# Approximate values from a learned model for real and hypothetical materials (not first-principles results)

ML-r²SCAN gives the (110) surface of Pt3Hg2Se (I4/mmm) an E_surf of 0.5 J/m^2.
ML-r²SCAN predicts that a (101)-oriented NiY5Zn4 surface (Pmma) has an E_surf of 1.3 J/m^2.
ML-r²SCAN gives a (112)-oriented IrLa2Pt3Sn4 surface (P-4m2) an E_surf of 1.0 J/m^2.
ML-r²SCAN gives a (122)-oriented Mn6MoV8W4 surface (Pmmm) an E_surf of 2.8 J/m^2.
ML-r²SCAN gives a (02-21)-oriented AgInPd4Te12 surface (P-3m1) an E_surf of 0.3 J/m^2.
ML-r²SCAN+rVV10 predicts that a (100)-oriented GaNa3SiSnTi3 surface (C2/m) has an E_surf of 0.3 J/m^2.
ML-r²SCAN predicts that a (10-12)-oriented P2SY3 surface (P-3m1) has an E_surf of 0.8 J/m^2.
ML-r²SCAN+rVV10 gives a (10-11)-oriented Nb7Se11 surface (P-3m1) an E_surf of 0.8 J/m^2.
ML-r²SCAN gives a (410)-oriented Ag3Hf2P3 surface (Pnma) an E_surf of 0.9 J/m^2.
ML-r²SCAN predicts that a (31-1)-oriented Ga2Ge2Y3 surface (C2/m) has an E_surf of 1.0 J/m^2.
ML-r²SCAN gives the (001) surface of ruthenium monosilicide (RuSi) (P4/nmm) an E_surf of 2.0 J/m^2.
ML-r²SCAN predicts that the (10-12) surface of LaZrRe3Pt (P63mc) has an E_surf of 2.1 J/m^2.
ML-r²SCAN gives the (001) surface of TiV2Cr3B4 (Amm2) an E_surf of 3.6 J/m^2.
ML-r²SCAN+rVV10 predicts that a (110)-oriented Ag2PSr8 surface (C2/m) has an E_surf of 0.5 J/m^2.
ML-r²SCAN gives a (3-1-21)-oriented Ca2O6SbSc surface (R-3) an E_surf of 1.5 J/m^2.
ML-r²SCAN gives a (102)-oriented Al10Ga5NiSn2Zn4 surface (P-4m2) an E_surf of 0.9 J/m^2.
ML-r²SCAN gives a (01-12)-oriented Ag3CoS surface (R-3c) an E_surf of 0.7 J/m^2.
ML-GGA-PBEsol predicts that a (100)-oriented Al6Co11 surface (I4/mcm) has an E_surf of 2.5 J/m^2.
ML-r²SCAN gives the (01-15) surface of Cu2Ge2U3 (R-3m) an E_surf of 1.3 J/m^2.
ML-r²SCAN gives the (012) surface of BaNi5Ge2 (Immm) an E_surf of 1.1 J/m^2.
ML-r²SCAN+rVV10 predicts that a (11-2)-oriented ordered LiAlSe1.5S0.5 surface (C2) has an E_surf of 0.7 J/m^2.
ML-r²SCAN predicts that a (11-20)-oriented Al28Mg8SbSi4Y7 surface (P3m1) has an E_surf of 1.0 J/m^2.
ML-r²SCAN gives the (115) surface of Ta2In (Fmmm) an E_surf of 1.9 J/m^2.
ML-r²SCAN gives a (100)-oriented Al4CaTe7 surface (C2) an E_surf of 0.3 J/m^2.